Predictions of a model fitted to DFT for real and hypothetical materials

Compound, Symmetry, Theory, Distance to the next valence band [eV]
V2GdK2RbO8, P-3m1, ML-r2SCAN, 0.003
CaCr2Sb4O14, P-1, ML-r2SCAN, 0.040
AlFeNaH6, P2_12_12_1, ML-r2SCAN, 0.002
C5H9Cl2O3V, C2/c, ML-r2SCAN+rVV10, 0.002
BaAcBS4, P21/m, ML-r2SCAN, 0.229
Zn7TlBe3NaCl24, P-1, ML-r2SCAN+rVV10, 0.008
C11H15N5S, P-1, ML-r2SCAN+rVV10, 0.031
RuK4O5, C2, ML-r2SCAN, 0.039
HgSrTe2, P3m1, ML-r2SCAN, 0.004
C12H34N2Mo2O26Re4, P-1, ML-r2SCAN+rVV10, 0.002
Sr5SiPbS8, P-3, ML-r2SCAN+rVV10, 0.205
BaAuScTe2Se, Cmcm, ML-r2SCAN+rVV10, 0.122